| Formula | Space group | Case | Method | IP [eV] |
|---|---|---|---|---|
| K4MnO4 (potassium manganese oxide) | P-1, no. 2 | (10-2) facet, from the bulk band edges | ML-HSE | 2.71 |